Cr [No. 229], dilute Ti impurity
functional: ML-DFT (r2SCAN)
solution energy E_sol (elemental solute reference): 0.39 eV

Co [Fm-3m], dilute Ti solute
functional: ML-DFT (r2SCAN)
solution energy E_sol (elemental solute reference): -0.80 eV